Rough figures, taken from calculations and perturbed at random.

This section concerns a defect pair of a silicon-for-yttrium substitution and a silicon-for-yttrium substitution in bixbyite yttrium(III) oxide (remark: the host may rearrange around Si_Y–Si_Y(0)), whose metastable acceptor ionization energy (0/1-) in approximate HSE is 4.9 eV.
Approximate HSE | N migration by the interstitial mechanism in HfZrO4 (Pc, ordered ferroelectric, charge +3) | energy barrier for migration along [1 1̄ 0] | about 1.4 eV
Estimated energy barrier for three-dimensional migration for Vac_C-mediated O_C diffusion in 3C-silicon carbide (+2 charge state) (approximate r²SCAN): about 5.6 eV.
Going by approximate r²SCAN+rVV10, the interface separation energy for a film of MAX-phase Ti₂AlN (0001) on cubic Ba₃SnO (111) should be about 2.9 J m-2.
